Machine-learning estimates, not calculations

Crystal  Space group  System  Method  Migration enthalpy [eV]
Al2O3  C2/m  interstitial nitrogen diffusion, θ-phase, charge +3  surrogate HSE06  1.82